PdGaGeIrTe2 in C2, (100) surface by an ML model of the study of adsorption in HSE06 (starting from r2SCAN's structures) => E_ad of H using HSE06 -0.30 eV
SiPdSe3 in P-31m, (0001) surface by ML-RPBE => *CO adsorption energy ΔE from RPBE 0.03 eV
Pr2TcO5(101) slab in I4/m by an ML model of the study of adsorption in HSE06 (starting from r2SCAN's structures) => OH adsorption energy (HSE06) 0.25 eV
Zr2VAl3 in Cmcm, (001) surface by ML-RPBE => DFT (RPBE) adsorption energy for H* -0.71 eV